Machine-learning estimates, not calculations

P63/mmc Ti(0001) on P63/mcm Sc5Ge3(0001)
functional: ML-estimated r2SCAN+rVV10
ideal work of separation (W$_{sep}$): 3.3 J m-2

Ta$_{3}$B$_{2}$(100)/YPtSb(110)
functional: ML-estimated r2SCAN+rVV10
remark: this method failed a lab check: work of separation
ideal work of separation (W$_{sep}$): 2.8 J m-2

LiPd(10-10)/NaCl(100)
functional: ML-estimated r2SCAN+rVV10
remark: this method failed a lab check: work of separation
ideal work of separation (W$_{sep}$): 0.5 J m-2

Co$_{2}$B(101)/IrSi(101)
functional: ML-estimated r2SCAN+rVV10
ideal work of separation (W$_{sep}$): 3.9 J m-2

Li(110)/YSi(010) (CrB type) interface
functional: ML-estimated r2SCAN+rVV10
remark: this method has passed no lab check, and failed one on pairs that react
separation work: 1.2 J m-2

NiS(10-11)/NaBr(100)
functional: ML-estimated r2SCAN+rVV10
remark: this method failed a lab check: work of separation
ideal work of separation (W$_{sep}$): 0.3 J m-2

Ni(111)/B-ended VB$_{2}$(0001) (aluminium diboride type) interface
functional: ML-estimated r2SCAN+rVV10
remark: this method has passed no lab check, and failed one on pairs that react
separation work: 4.9 J m-2

NbSb$_{2}$(10-1)/TiRu(111)
functional: ML-estimated r2SCAN+rVV10
ideal work of separation (W$_{sep}$): 3.3 J m-2

PtTe$_{2}$(0001)/RbLuS$_{2}$(0001)
functional: ML-estimated r2SCAN+rVV10
remark: this method failed a lab check: work of separation
ideal work of separation (W$_{sep}$): 0.3 J m-2

Sn(100)/OsO$_{2}$(110) (rutile type) interface
functional: ML-estimated r2SCAN+rVV10
remark: this method has passed no lab check, and failed one on pairs that react
separation work: 1.8 J m-2

Ba$_{2}$Nb$_{5}$O$_{9}$(001)/Sc$_{2}$C(0001)
functional: ML-estimated r2SCAN+rVV10
ideal work of separation (W$_{sep}$): 2.3 J m-2

NbB(111)/cubic CdSe(110)
functional: ML-estimated r2SCAN+rVV10
remark: this method failed a lab check: work of separation
ideal work of separation (W$_{sep}$): 1.5 J m-2

Cu$_{3}$Au(111)/LiTaO$_{3}$(11−20) (lithium niobate type) interface
functional: ML-estimated r2SCAN+rVV10
remark: this method failed a lab check: a work of adhesion's change between two substrates
separation work: 0.9 J m-2

Ta(110)/CaSnF$_{6}$(01-12)
functional: ML-estimated r2SCAN+rVV10
remark: this method failed a lab check: work of separation
ideal work of separation (W$_{sep}$): 1.6 J m-2

Cu$_{2}$ZnSiS$_{4}$(110)/CuInO$_{2}$(01-12)
functional: ML-estimated r2SCAN+rVV10
ideal work of separation (W$_{sep}$): 0.6 J m-2

HfH$_{2}$(101)/ZrTe$_{3}$(001)
functional: ML-estimated r2SCAN+rVV10
ideal work of separation (W$_{sep}$): 1 J m-2

Ni$_{3}$Sn$_{4}$(001)/Ba$_{4}$Sb$_{2}$O(001)
functional: ML-estimated r2SCAN+rVV10
remark: this method failed a lab check: work of separation
ideal work of separation (W$_{sep}$): 0.9 J m-2

MoSi$_{2}$(001)/cubic GaN(110)
functional: ML-estimated r2SCAN+rVV10
remark: this method failed a lab check: work of separation
ideal work of separation (W$_{sep}$): 2.9 J m-2

Ba$_{2}$Bi$_{2}$O$_{5}$(100)/RbSmO$_{2}$(10-14)
functional: ML-estimated r2SCAN+rVV10
ideal work of separation (W$_{sep}$): 0.6 J m-2

Ag(001)/C(111) (diamond structure) interface
functional: ML-estimated r2SCAN+rVV10
remark: this method failed its lab check
separation work: 0.9 J m-2

Nb$_{5}$Se$_{4}$(100)/BeS(110)
functional: ML-estimated r2SCAN+rVV10
remark: this method failed a lab check: work of separation
ideal work of separation (W$_{sep}$): 0.7 J m-2

NbTe$_{4}$(100)/Pd(111)
functional: ML-estimated r2SCAN+rVV10
ideal work of separation (W$_{sep}$): 1.8 J m-2

hexagonal Co(0001)/In$_{4}$Se$_{3}$(010)
functional: ML-estimated r2SCAN+rVV10
remark: this method failed a lab check: work of separation
ideal work of separation (W$_{sep}$): 0.9 J m-2

AuSn(0001)/PrB$_{6}$(111)
functional: ML-estimated r2SCAN+rVV10
ideal work of separation (W$_{sep}$): 1.4 J m-2

Ni$_{3}$Ge(111)/Ti$_{2}$AlN(0001)
functional: ML-estimated r2SCAN+rVV10
ideal work of separation (W$_{sep}$): 5.3 J m-2

LaMg(111)/TiSi$_{2}$(111) [Fddd]
functional: ML-estimated r2SCAN+rVV10
ideal work of separation (W$_{sep}$): 2.7 J m-2

Fm-3m Pt(110) on I4/mcm TlInTe2(110)
functional: ML-estimated r2SCAN+rVV10
remark: this method failed a lab check: work of separation
ideal work of separation (W$_{sep}$): 2.5 J m-2

TaN(10-11) [P-6m2]/NiAl(110)
functional: ML-estimated r2SCAN+rVV10
ideal work of separation (W$_{sep}$): 3.7 J m-2

Mo$_{2}$N(001)/BaMg$_{2}$Bi$_{2}$(0001)
functional: ML-estimated r2SCAN+rVV10
remark: this method failed a lab check: work of separation
ideal work of separation (W$_{sep}$): 1.4 J m-2

HfGe$_{2}$(010)/CaHBr(001)
functional: ML-estimated r2SCAN+rVV10
remark: this method failed a lab check: work of separation
ideal work of separation (W$_{sep}$): 0.6 J m-2

Au(001)/SrMoO$_{4}$(001) (scheelite type) interface
functional: ML-estimated r2SCAN+rVV10
remark: this method failed a lab check: a work of adhesion's change between two substrates
separation work: 0.6 J m-2

Pm-3n Nb3Au(100) on Fm-3m KF(100)
functional: ML-estimated r2SCAN+rVV10
remark: this method failed a lab check: work of separation
ideal work of separation (W$_{sep}$): 0.9 J m-2